Machine-learning estimates, not calculations

compound	symmetry	system	method	remark	result
CaF2	Fm-3m	S on F's site next to interstitial H	ML-predicted HSE06 hybrid DFT	shallow levels aren't counted	ε(+4/+2) − E_v 1.73 eV
zinc blende ZnS	F-43m, cubic	C_i–F_S complex	ML-HSE06 hybrid DFT	shallow levels aren't counted	ε(0/-1) − E_v 1.95 eV
zircon-type HfSiO4	-	H_i–B_Hf complex	ML-estimated HSE06 hybrid DFT	shallow levels aren't counted	ε(+2/+1) − E_v 0.2 eV
aluminum nitride AlN	-	N_i–Al_N complex	ML-predicted HSE06 hybrid DFT	shallow levels aren't counted	ε(+3/+2) − E_v 2.3 eV
α-quartz SiO2	P3221	Se on O's site next to interstitial Cu	ML-HSE06 hybrid DFT	shallow levels aren't counted	ε(+1/-1) − E_v 5.68 eV
4H-SiC	-	complex formed by a zinc-for-silicon substitution and a vanadium-for-silicon substitution	ML-estimated HSE06 hybrid DFT	shallow levels aren't counted	ε(-1/-2) − E_v 2.06 eV
baddeleyite (ZrO2)	-	complex formed by interstitial vanadium and a silicon-for-oxygen substitution	ML-estimated HSE06 hybrid DFT	shallow levels aren't counted	ε(+3/+1) − E_v 2.58 eV
gallium nitride GaN	-	complex formed by interstitial vanadium and a beryllium-for-gallium substitution	ML-predicted HSE06 hybrid DFT	shallow levels aren't counted	ε(+2/+1) − E_v 2.05 eV